Surrogate-model predictions

## film of cubic Al (100) on rhombohedral IrF₃ (011̄2)
estimated r2SCAN+rVV10 results
remark: this method failed a lab check: work of separation
work of separation: 2.26 J/m²

## R-3m Sb(0001) on Pnnm Zr2Se(010)
estimated r2SCAN+rVV10 results
work of separation: 1.53 J/m²

## film of cubic Cu (100) on tetragonal BaS₃ (100)
estimated r2SCAN+rVV10 results
remark: this method failed a lab check: work of separation
work of separation: 1.75 J/m²

## film of hexagonal TaB₂ (101̄1) on tetragonal SrGa₄ (101)
estimated r2SCAN+rVV10 results
work of separation: 2.04 J/m²